formula & space group & method & phonon free energy F$_{ph}$(200 K) [meV atom⁻¹] \\
\hline
HfNp(PO$_4$)$_3$ & R3c, #161 & ML-DFT-r2SCAN & 78.7 \\
calcium nickel fluoride (CaNi$_2$F$_6$) & P-31m, #162 & ML-r²SCAN+U & 38.4 \\
K2AgNbS4 & Fddd & ML-r²SCAN+rVV10 & 2.0 \\
Gd3MnGaS7 & P63 & ML-DFT-r2SCAN & 14.0 \\
Co$_2$VO(PO$_4$)$_2$ & I4cm, #108 & ML-r²SCAN+U & 78.6 \\
barium bromide (BaBr$_2$) & Pnma, #62 & ML-DFT-r2SCAN & -28.4 \\
lithium zinc cobalt germanide (Li$_5$Zn$_3$Co$_2$Ge$_3$) & Fd-3m, #227 & ML-DFT-r2SCAN & 22.6 \\
copper zinc iridium oxide (CuZn$_2$IrO$_6$) & P2$_1$/c, #14 & ML-DFT-r2SCAN & 50.9 \\
RbMn4(PO4)3 & Pnnm & ML-DFT-r2SCAN & 68.9 \\
BaCaTeSe & R3m & ML-r²SCAN+rVV10 & -13.9 \\
Zr2Rh3Ge & P63/mmc & ML-DFT-r2SCAN & 3.7 \\
vanadium sulfide (VS) & P6$_3$/mmc, #194 & ML-DFT-r2SCAN & 32.8 \\